Estimates, from a fitted model

Columns: ML-estimated elastic modulus [GPa]; ML-estimated Debye θ [K]; ML-estimated highest Raman-active frequency [cm⁻¹]; ML-estimated modulus of rigidity [GPa]
CaZr₂MoC₄ is 301 610 753 125
Pt₀.₄₁Rh₀.₅₉ is 302 376 225 119
Zr2V3C2N3 is 374 661 736 153
Cu₀.₀₆Co₀.₉₄ is 207 450 282 78
Dy0.1Cr0.9 is 202 456 358 80
Zn₀.₃₆₅In₀.₄₅₃S₀.₉₅Se₀.₀₅ is 59 262 370 22.3
tetragonal GdLuAl₂Pd₂ (I4/mmm) is 110 258 298 42.0
As₀.₁₉Cu₀.₈₁ is 102 271 248 36.7
Ti₃AlSN is 239 583 536 96
Ta₂SnC is 222 297 619 84
HfNbZrTiVC₅ is 429 645 721 178
Sr₀.₉₂N₄Sb₄.₃₇Sn₇.₆₃ is 56 195 482 21.9
CaCdB₂O₅ is 108 452 1408 41.5
Bi3GaW2O12 is 120 311 939 47.7
TiPRh is 268 493 408 103
K₅SbAs₃F₂₅ is 15.5 182 726 6.4
WO₁.₅Se₀.₅ is 173 326 647 71
ErAl4.02Fe7.98 is 201 452 395 79
Tm0.3Zr0.7C0.94 is 336 597 586 143
Ga0.77Fe0.23 is 174 406 335 71
Tm₂.₉₈Ca₂.₀₂Ge₄ is 111 291 233 45.8
Nb₂In₀.₁₄Sn₀.₈₆C is 218 369 625 83
As4Rh is 182 361 289 74
MgMnSi₀.₅Ge₀.₅ is 130 417 358 53